Fr2SnCl6 (Fm-3m) by ML-r²SCAN+rVV10 => predicted hydrostatic deformation potential of the gap (dE_g/dlnV) 1.29 eV
Rb$_{2}$Cu$_{3}$O$_{4}$ (P2$_{1}$) by ML-r²SCAN+U => saturation magnetisation μ_0M_s 0.004 T
Hf$_{9}$Al$_{8}$NiAsAu (P$\bar{3}$m1) by ML-DFT-r2SCAN => predicted band gap including spin-orbit coupling 0.00 eV
DyNb$_{4}$Al$_{8}$ (I4/mmm) by ML-DFT-r2SCAN => universal anisotropy index A^U 0.172
La$_{12}$ZnPt$_{3}$C$_{4}$ (Pm$\bar{3}$m) by ML-DFT-r2SCAN => absorption cross section per unit volume of a small sphere in water from 700 to 1350 nm 6.90 μm²/μm³
La$_{3}$CoSe (P6$_{3}$/m) by ML-r²SCAN+rVV10 => spin polarisation of the current 9 %
K$_{3}$Mg$_{2}$TaO$_{6}$ (C2/m) by ML-DD-r²SCANH with spin-orbit coupling => energy by which the lowest direct gap exceeds the band gap with the DD-r2SCANH functional 0.114 eV
CdZn2Cl5 (C2/m) by ML-r²SCAN+SOC => valence-band spin splitting 0.00 meV